ML-r²SCAN+U and HSE06 predicts that As3O2(BaO3) in Pbam has a static permittivity of 10.
ML-r²SCAN+U and HSE06 gives tetragonal SrAc2Sc2O7 in I4/mmm a static permittivity of 38.
ML-r²SCAN+rVV10 predicts that cubic CuCo4AlSe8 in F-43m has a static permittivity of 15.
ML-r²SCAN+U gives tetragonal GeMoO5 in P4/n a static permittivity of 11.
ML-r²SCAN and r²SCAN+rVV10 predicts that monoclinic As4Te3Se3 in Cm has a static permittivity of 129.
ML-r²SCAN+U and HSE06 gives hexagonal Na3FeCoP2O9 in P6_3/mmc a static permittivity of 10.
ML-r²SCAN+U and HSE06 predicts that trigonal Sr27Hf5ZrIrO41 in P-3 has a static permittivity of 15.
ML-r²SCAN+rVV10 predicts that hexagonal La3Cu3Te2S4 in P-6 has a static permittivity of 17.
ML-r²SCAN and r²SCAN+rVV10 predicts that orthorhombic Sr2SiS4 in Pnma has a static permittivity of 8.
ML-PBE0 predicts that KY2NbO6 in R-3 has a static permittivity of 14.
ML-r²SCAN and r²SCAN+rVV10 predicts that Cs6AlSb3 in P63/mmc has a static permittivity of 11.
ML-r²SCAN and r²SCAN+rVV10 predicts that triclinic C12H10CoN8 in P-1 has a static permittivity of 3.9.
ML-r²SCAN+U, with HSE06's ε∞ gives monoclinic Sr2CrTeO6 in P2_1/c a static permittivity of 16.
ML-r2SCAN predicts that hexagonal Y2NH3 in P-62c has a static permittivity of 19.
ML-r²SCAN+rVV10 predicts that orthorhombic BaAg2GeSe4 in I222 has a static permittivity of 12.
ML-r2SCAN predicts that monoclinic SrGd2F8 in C2/m has a static permittivity of 11.
ML-r²SCANh predicts that Mn2AlCr3Te4Se4 in P63mc has a static permittivity of 12.
ML-r2SCAN gives hexagonal Bi2Si3O9 in P6_3/m a static permittivity of 10.
ML-r2SCAN predicts that La2ONBr in C2/m has a static permittivity of 18.
ML-r2SCAN gives rhombohedral tribarium tungstate in R-3 a static permittivity of 17.
ML-r²SCAN and r²SCAN+rVV10 gives Hg2SnSe4 in I-4 a static permittivity of 17.
ML-r²SCAN and r²SCAN+rVV10 predicts that monoclinic Si2TeS2 in Cc has a static permittivity of 6.4.
ML-PBE0 gives orthorhombic CaCl2F4 in Fddd a static permittivity of 10.
ML-r²SCAN and r²SCAN+rVV10 gives C14H10N4O3 in Pbcm a static permittivity of 4.2.
ML-r²SCAN and r²SCAN+rVV10 predicts that cubic TiCoBi in F-43m has a static permittivity of 32.
ML-r²SCAN+rVV10 predicts that tetragonal Zn3Sn5B6S18 in I-4 has a static permittivity of 21.
ML-r2SCAN predicts that triclinic CdZn4Se5 in P1 has a static permittivity of 10.
ML-r²SCAN and r²SCAN+rVV10 predicts that monoclinic Cu2PSe3 in P2_1/c has a static permittivity of 11.
ML-r²SCAN and r²SCAN+rVV10 predicts that SrDyCuSe3 in Pnma has a static permittivity of 14.
ML-r2SCAN gives MgGaTiP3 in Cc a static permittivity of 15.
ML-r²SCAN and r²SCAN+rVV10 predicts that trigonal Lu2MgHfTe6 in P-31m has a static permittivity of 21.
ML-r²SCAN+U and HSE06 gives monoclinic Zn2VO3(PO4) in Cm a static permittivity of 15.